Sb2As (P2_1/m), (011) face by ML-r2SCAN => work function 4.43 eV
Si17.7Hf12.2P3O67.2 glass by ML-r²SCAN with HSE06's shift (remark: a learned potential made the glass; this method failed a lab check) => estimated Tauc gap 6.23 eV
gallium-germanium-tellurium-selenium glass (24 at.% Ga, 13 at.% Ge, 15 at.% Te and 48 at.% Se) by ML-r²SCAN with HSE06's shift (remark: a learned potential made the glass; this method failed a lab check) => estimated Tauc gap 1.20 eV
Hf2Ti4Be2ZnB8 (R3) by ML-r2SCAN => estimated band gap 0.00 eV
Ba3Ru2OsB3 (P2/m) by ML-r2SCAN => bulk modulus 43.0 GPa
NaYS2(10-14) covered by c-BN(110), lattice match 3 by ML-r²SCAN+rVV10 with HSE06 band edges => valence offset (film less substrate) -1.32 eV
CuAu(101) in contact with HfSiO4(100) by ML-r²SCAN+rVV10 with HSE06 band edges => electron barrier 2.86 eV
InAlP (50% In)/GaAsSb (56.25% Sb) heterojunction on GaSb(001) by ML-HSE06 + SOC (remark: this method failed a lab check) => hole barrier from the first layer into the second -0.82 eV
AgSr3O4 (Pm-3m) by ML-r2SCAN (remark: without LO-TO splitting) => highest zone-center phonon 372 cm⁻¹
NaMn3O4 (Cmmm) by ML-HSE06 => formation energy -1.92 eV per atom
amorphous Al49Ba35Si16 oxide by ML-r²SCAN+rVV10 (remark: a learned potential made the glass) => density 3.91 g/cm³
La18.8Al18.3Y5.5O44.2N13.2 glass by an ML model of a learned potential => density 4.90 g/cm³
Zr16.8Sn12.6W2.9O67.6 glass by ML-r²SCAN with HSE06's shift (remark: a learned potential made the glass; this method failed a lab check) => estimated Tauc gap 4.05 eV
Al22.9Hf16.6O46.6N13.9 glass by ML-r²SCAN with HSE06's shift (remark: a learned potential made the glass; this method failed a lab check) => estimated Tauc gap 4.31 eV
amorphous Si49Al13Ge38 by ML-r²SCAN+rVV10 (remark: a learned potential made the glass) => Young's modulus 99 GPa
Ba3Sr2BeTe6 (Pc), at 300 K by ML-r²SCAN+rVV10 => isotopically pure lattice thermal conductivity 1.03 W/(m K)
Hf5Ge3B (P63/mcm) by ML-r²SCAN+rVV10 => estimated band gap 0.00 eV
GaSb/InAs0.4375P0.5625 on GaAs0.6875Sb0.3125(001) by ML-HSE06 + SOC (remark: this method failed a lab check) => hole barrier from the first layer into the second 1.03 eV
PbTiO3/SrZr0.75Ti0.25O3 heterojunction on Sr0.5Pb0.5SnO3(001) by an ML model of a dielectric-dependent hybrid + SOC (remark: this method failed a lab check) => hole barrier from the first layer into the second 1.34 eV
CsRbCeF6 (P-31c) by ML-r2SCAN => hole mass 24.2 m_e
bilayer Sc2Se2S by ML-r²SCAN+rVV10 (remark: this method failed a lab check) => work of separation 0.290 J/m²
RbLi6NpO6 (R-3m), (11-20) face by ML-r2SCAN => surface energy 0.74 J/m²
TiMnRuAl (F-43m), (331) face by ML-r²SCAN+rVV10 => surface energy 2.49 J/m²
Be2Al2O5 (P-1), (-211) face by ML-r²SCAN+rVV10 => ionization energy 6.72 eV
CrGa4CuTe4Se2 (P4/nmm) by ML-r²SCAN+rVV10 => plasma frequency 1.80 eV
Mn5(HSiO4)2(SiO4)2·4H2O (C2/c) by ML-r²SCAN+U => electron effective mass 0.69 electron masses
C9H3Cl3N4O5 (P2) by ML-r2SCAN => electronic permittivity 3.06
RbNaH6Si2O8 (C2/m) by ML-HSE06 => estimated band gap 6.82 eV
orthorhombic zirconium tungsten phosphate, H_i center by ML-r²SCAN with HSE06 band edges (remark: further charges may be stable) => transition level above valence band (+1/0) 3.97 eV
LaTa5TiFe6 (Immm) by ML-r2SCAN => plasma frequency 2.90 eV
Ti4Pd5Al (Pmmm) by ML-r²SCAN, quasi-harmonic to first order => mean linear thermal expansion at 300 K by r2SCAN 11.2 10⁻⁶/K
Rb2LiMnH6 (P-3m1) by ML-r2SCAN => estimated band gap 0.83 eV